Surrogate-model predictions

[surrogate r2SCAN+rVV10] AgMg(110) on HfSi2(101) (C49 structure) (remark: this method has passed no lab check, and failed one on pairs that react): work of separation (WoS) = 2.02 J/m2
[surrogate r2SCAN+rVV10] strontium hydride bromide (001) [P4/nmm] covered by iron monosilicide (110) [P2₁3]: work of interfacial separation = 0.3 J/m2
[surrogate r2SCAN+rVV10] I4/mmm NbGa3(001) on R-3m Y2C(10-14): work of interfacial separation = 2.3 J/m2
[surrogate r2SCAN+rVV10] HfMo₂(110) [Fd3̄m] covered by Cu₃Au(100) [Pm3̄m]: work of interfacial separation = 4.21 J/m2
[surrogate r2SCAN+rVV10] niobium disilicide (0001) [P6₂22] covered by molybdenum mononitride (101̄0) [P6₃mc]: work of interfacial separation = 3.29 J/m2
[surrogate r2SCAN+rVV10] lithium nitride (101̄0) [P6/mmm] covered by silicon diselenide (010) [Ibam]: work of interfacial separation = 0.3 J/m2
[surrogate r2SCAN+rVV10] ytterbium disilicide (112̄0) [P6/mmm] covered by lead(111) [Fm3̄m]: work of interfacial separation = 1.09 J/m2
[surrogate r2SCAN+rVV10] Fm-3m Al(100) on F-43m ZnSe(110) (remark: this method failed a lab check: work of separation): work of interfacial separation = 0.7 J/m2
[surrogate r2SCAN+rVV10] P63/mmc Ti3AlC2(0001) on P21/c MoO2(010): work of interfacial separation = 3.91 J/m2
[surrogate r2SCAN+rVV10] calcium stannate (001) [Pnma] covered by LaCuO₃(011̄2) [R3̄c] (remark: this method failed a lab check: work of separation): work of interfacial separation = 1.9 J/m2
[surrogate r2SCAN+rVV10] ThCu₂P₂(0001) [P3̄m1] covered by YRh₂(111) [Fd3̄m] (remark: this method failed a lab check: work of separation): work of interfacial separation = 2.35 J/m2
[surrogate r2SCAN+rVV10] Pnma Nb2C(100) on Fm-3m KCl(100) (remark: this method failed a lab check: work of separation): work of interfacial separation = 0.59 J/m2
[surrogate r2SCAN+rVV10] lithium(111) [Im3̄m] covered by Ba₂Nb₅O₉(001) [P4/mmm]: work of interfacial separation = 2 J/m2
[surrogate r2SCAN+rVV10] Te₂SO₇(110) [Pmn2₁] covered by ZrRu(100) [Pm3̄m] (remark: this method failed a lab check: work of separation): work of interfacial separation = 3.25 J/m2
[surrogate r2SCAN+rVV10] R-3m Bi(0001) on P4/mbm V3B2(100): work of interfacial separation = 2.07 J/m2
[surrogate r2SCAN+rVV10] magnesium iodide (011̄1) [P3̄m1] covered by tantalum diboride (101̄1) [P6/mmm] (remark: this method failed a lab check: work of separation): work of interfacial separation = 0.48 J/m2
[surrogate r2SCAN+rVV10] tantalum monoboride (111) [Cmcm] covered by platinum monogermanide (101) [Pnma]: work of interfacial separation = 3.4 J/m2
[surrogate r2SCAN+rVV10] P63/mmc C(0001) on I4/mmm ZrH2(101): work of interfacial separation = 0.45 J/m2
[surrogate r2SCAN+rVV10] palladium silicide (101̄0) [P6̄2m] covered by diyttrium carbide (0001) [R3̄m]: work of interfacial separation = 3.55 J/m2
[surrogate r2SCAN+rVV10] NaTlO₂(101̄4) [R3̄m] covered by niobium(100) [Im3̄m] (remark: this method failed a lab check: work of separation): work of interfacial separation = 4.27 J/m2
[surrogate r2SCAN+rVV10] platinum(111) coating on zirconium monosilicide (210) (remark: this method has passed no lab check, and failed one on pairs that react): work of separation (WoS) = 4.68 J/m2
[surrogate r2SCAN+rVV10] TiRu(100) [Pm3̄m] covered by PtSb(101̄1) [P6₃/mmc]: work of interfacial separation = 4.11 J/m2
[surrogate r2SCAN+rVV10] tin tungstate (010) [Pnna] covered by Ba₃SnO(110) [Pm3̄m] (remark: this method failed a lab check: work of separation): work of interfacial separation = 1.35 J/m2
[surrogate r2SCAN+rVV10] thallium(0001) coating on iridium oxide (101) (remark: this method has passed no lab check, and failed one on pairs that react): work of separation (WoS) = 1.47 J/m2